Surrogate-model predictions

Q: What does surrogate HSE06 give for interstitial lithium beside a vacancy on the silicon site in SiGe, ordered as zinc blende (the real alloy is random) (remark: shallow levels aren't counted)?
A: The ε(-1/-2) above the valence band maximum is 0.68 eV.